- non-crystalline B0.78Y0.16Si0.06O1.53: ML-r²SCAN+rVV10 (remark: a learned potential made the glass) formation energy E_f -2.81 eV per atom
- Ca3CdS4 [P-43m]: ML-r2SCAN κL (avg., isotopically pure, 300 K, r2SCAN-BTE) 5.7 W m-1 K-1
- ZrIr2/4H-SiC (0001) metal-semiconductor junction: ML-r²SCAN with HSE06 band edges (remark: this method failed a lab check) Ec − EF at the interface 1.49 eV
- 1L MoSe2 supported on Pt (111): ML-r²SCAN+rVV10 ideal work of separation (unrelaxed) 1.09 J m⁻²
- bcc W (110)/KF (100) interface: ML-r²SCAN+rVV10 (remark: this method failed a lab check) ideal work of separation 0.46 J m⁻²
- MoS (molybdenum monosulfide) [Pm-3m], (111) slab: ML-r2SCAN surface energy per unit area 0.43 J m⁻²
- LaInO3 [Pnma], Co on In's site: ML-r²SCAN with HSE06 band edges (remark: further charges may be stable) (0/+) CTL above the VBM 1.38 eV
- ZnGa2SiAs4 [I-42m], cerium incorporated on the zinc sublattice (Ce_Zn): ML-r²SCAN with HSE06 band edges (remark: further charges may be stable) (0/+) CTL above the VBM 1.58 eV
- amorphous Si69Mg31 oxide: ML-r2SCAN (remark: a learned potential made the glass) energy of formation -2.91 eV per atom
- amorphous B oxynitride with 15% N: ML-r²SCAN+rVV10 (remark: a learned potential made the glass) density ρ 2.05 g cm⁻³
- 1L WSSe (Se side down) supported on Au (100): ML-r²SCAN+rVV10 with HSE06 band edges (remark: this method failed a lab check) Ec − EF at the interface 1.14 eV
- non-crystalline Y0.08Si0.04Te0.12S0.76: ML-r²SCAN with HSE06's shift (remark: a learned potential made the glass; this method failed a lab check) predicted band gap energy by the Tauc method 1.53 eV
- Mg2Pd4Al3 [C2/m]: ML-r2SCAN plasma energy 6.19 eV
- C22H16N2O2 [P-1], (011) slab, from the bulk band edges: ML-r2SCAN valence band maximum below the vacuum level 5.40 eV
- C [R-3m], dilute O solute on C's site: ML-r²SCAN+rVV10 dissolution energy from the elemental solute 2.93 eV
- 1L GeS supported on Cu (111): ML-r²SCAN+rVV10 ideal work of separation (unrelaxed) 1.14 J m⁻²
- H in Ni at 900 K: ML-r2SCAN grain boundary segregation free energy -0.26 eV
- Y3Nb2Tl3AsO6 [P4/mmm], neutral vacant oxygen site (Va_O), at the O-rich extreme: ML-r2SCAN ΔEf 5.86 eV
- Hf3CdCu4TeO14 [P-1]: ML-r2SCAN heat of formation -2.02 eV per atom
- Ag2Mg2O3 [I4_1/amd], paired Ag-on-Mg and Mg-on-Ag antisites, charge: 0: ML-r2SCAN ΔE for site exchange of a nearby atom pair 2.06 eV
- Ca2Pt7AlP3 [I-4m2], (100) slab: ML-r2SCAN vacuum work function 4.42 eV
- AgClSnF6 [C222]: ML-r2SCAN predicted electronic band gap 0.63 eV
- ScSi (010)/Al5C3N (0001): ML-r²SCAN+rVV10 with HSE06 band edges (remark: this method failed a lab check) Ec − EF at the interface 0.32 eV
- La2Mn2Ga9Co18Ge [I4/mcm], (110) slab: ML-r2SCAN vacuum work function 3.68 eV